ML estimates for materials that may not exist:

Calculations on the Ta-Zr-Rh compound Ta5Zr4Rh in P4/mmm with ML-r²SCAN yield a universal anisotropy index of 0.257.

Calculations on silver magnesium aluminum sulfide (AgMg2AlS4) in Cm with ML-r²SCAN+rVV10 and r²SCAN yield an electron polaron binding of 38 meV.

With ML-r²SCAN, we obtain for La2CS in R-3m a sunlight absorbed by an opaque piece of 69.9 %.

Calculations on As incorporated on the S sublattice in InSiS3 in C2/m with ML-r²SCAN+rVV10 with HSE06 band edges (remark: further charges may be stable) yield a transition level below conduction band (0/-1) of 1.36 eV.

With ML-r²SCAN, we obtain for Ba2CaBi7S14 in P-3m1 a states at the Fermi level of 0.264 per eV per atom.

With ML-r²SCAN+rVV10, we obtain for AlGa2Ge6Sb3 in Immm an elastic constant (C11) of 116 GPa.

With ML-r²SCAN+U, we obtain for iridium platinum oxide (IrPt3O12) in P1 a size of the spin polarisation at Fermi level of 16.7 %.

Calculations on Bi2AlS4 in P21/m with ML-r²SCAN+rVV10 yield an interband ε2 (3 eV) of 7.9.

Calculations on KNaMgSnSe4 in P-42c with ML-HSE yield an estimated band gap with spin-orbit coupling of 2.55 eV.

Calculations on the Ni-Pt-Bi compound NiPtBi4 in P2/m with ML-r²SCAN+rVV10 yield a highest plasma frequency of 6.20 eV.

With ML-r²SCAN, we obtain for the Ni-Rh-Ta compound NiRh4Ta5 in P4/mmm a hydrostatic bulk modulus of 254 GPa.

Calculations on tin oxide (Sn2O5) in P2_1 with ML-r²SCAN+rVV10 yield a Young's modulus of 181 GPa.

Calculations on Sr3La4Ti5Si6S8O21 in P21/c with ML-r²SCAN+U yield a Poisson ratio of 0.286.

Calculations on calcium copper titanium telluride (Ca2Cu2TiTe5) in C2/m (at 300 K) with ML-r²SCAN yield a frequency below which heat is carried (50%) of 35.7 cm-1.

Calculations on manganese niobium oxide (MnNbO4) in C2/m with ML-r²SCAN+U yield a highest longitudinal phonon frequency at gamma of 977 cm-1.

With ML-r²SCAN, we obtain for Fe8SiPd3Pt in C2/m a sunlight absorbed by an opaque piece of 36.0 %.